Machine-learning estimates, not calculations

ML-predicted HSE06 predicts that a boron dopant on a silicon site paired with iron in an interstitial position in alpha-quartz SiO2 (remark: shallow levels aren't counted) has a (1+/0) donor level below the conduction band of 4.64 eV.

ML-predicted HSE06 gives a gallium dopant on an aluminum site paired with a manganese dopant on an aluminum site in wurtzite AlN (remark: shallow levels aren't counted) a (0/1-) acceptor level below the conduction band of 3.25 eV.